Surrogate-model predictions

According to estimated r2SCAN, Re on the Si site paired with a Si vacancy with charge 0 in SiC (4H) has a hopping barrier for long-range diffusion of 4.49 eV.
At the ML-estimated r2SCAN level, diffusing Se interstitials in charge state +2 in CdTe (space group F-43m) (zinc-blende) shows an energy barrier for diffusion (excluding formation) of 0.68 eV.